# Approximate values from a learned model for known or invented materials

[ML-r²SCAN] MoIr–a-Al2O3 interface (remark: a learned potential made the glass): unrelaxed work of separation = 2.24 J/m²